These calculated values have been blurred a little, so none is exact

Q: What does approximate DFT (r2SCAN) give for In migration by the interstitial mechanism in ZnS (F-43m) (zinc-blende, charge +1)?
A: The E_mig for 3D diffusion is 0.54 eV.

Task: estimate the approximate hybrid DFT (HSE06) result for Zr-site Ga next to Zr-site Nb in monoclinic ZrO2 (P2_1/c).
Answer: ε(0/-1) − E_v 4.5 eV

Task: estimate the approximate hybrid DFT (HSE06) result for As on In's site in zinc-blende InP (F-43m).
Answer: ε(+1/0) − E_v 0.81 eV

Task: estimate the approximate hybrid DFT (HSE06) result for Si-site As next to Si-site vanadium in 4H-SiC (P6_3mc).
Answer: complex binding energy (As_Si^+1 + vanadium_Si^-1 ⇌ (As_Si–vanadium_Si)^0, energy released on pairing) 0.93 eV

Q: What does approximate hybrid DFT (HSE06) give for Ga-site B next to a native N interstitial in GaN?
A: The complex binding energy (neutral pair from neutral constituents, energy released on pairing) is 1.58 eV.

Task: estimate the approximate hybrid DFT (HSE06) result for O-site F next to a N interstitial defect in monoclinic HfO2 (P2_1/c) (remark: F_O–N_i can rearrange into a lower defect).
Answer: ε(+2/0) − E_v 1.99 eV

Q: What does approximate hybrid DFT (HSE06) give for Ge on Al's site next to interstitial O in α-Al2O3 (R-3c)?
A: The ε(-1/-3) − E_v is 6.04 eV.

Task: estimate the approximate hybrid DFT (HSE06) result for Ge-site P next to a H interstitial defect in zinc-blende Si0.5Ge0.5 (F-43m) (modeled as an ordered alloy) (remark: at or just beyond a band edge in HSE06).
Answer: ε(+2/0) − E_v -0.08 eV

Q: What does approximate DFT (r2SCAN) give for interstitial H diffusion in La2O3 (P-3m1) (hexagonal, -1 charge state)?
A: The migration barrier in the (0 0 1) plane is 1.36 eV.

Q: What does approximate hybrid DFT (HSE06) give for Si-site Al next to Si-site Al in ZrSiO4 (I4_1/amd)?
A: The complex binding energy (Fermi energy at mid-gap, energy released on pairing) is -0.25 eV.

Task: estimate the approximate hybrid DFT (HSE06) result for Ga-site Zn next to a vacant Ga site in GaP (remark: Zn_Ga–v_Ga(0) can rearrange into a lower defect; the host may rearrange around Zn_Ga–v_Ga(0); Zn_Ga–v_Ga(-1) can rearrange into a lower defect; the host may rearrange around Zn_Ga–v_Ga(-1); Zn_Ga–v_Ga can rearrange into a lower defect).
Answer: ε(0/-1) − E_v 0.82 eV

Task: estimate the approximate hybrid DFT (HSE06) result for Ge on C's site next to Si on C's site in C (Fd-3m).
Answer: complex binding energy (neutral pair from neutral constituents, energy released on pairing) -2.83 eV

Task: estimate the approximate hybrid DFT (HSE06) result for As-site Si next to a H interstitial defect in cubic BAs (F-43m).
Answer: complex binding energy (Si_As^-1 + H_i^-1 ⇌ (Si_As–H_i)^-2, energy released on pairing) -0.45 eV

Task: estimate the approximate hybrid DFT (HSE06) result for Si-site P next to Si-site Zr in alpha-quartz SiO2.
Answer: complex binding energy (Fermi energy at mid-gap, energy released on pairing) 0.18 eV

Q: What does approximate hybrid DFT (HSE06) give for Zn-site Li next to a vacant Zn site in ZnO (remark: Li_Zn probably holds its hole too weakly here)?
A: The complex binding energy (Li_Zn^-1 + Vac_Zn^-2 ⇌ (Li_Zn–Vac_Zn)^-3, energy released on pairing) is -1 eV.

Task: estimate the approximate hybrid DFT (HSE06) result for Ga-site Al next to a H interstitial defect in InGaZnO4 (P2/m) (modeled as an ordered alloy).
Answer: complex binding energy (neutral pair from neutral constituents, energy released on pairing) -0.15 eV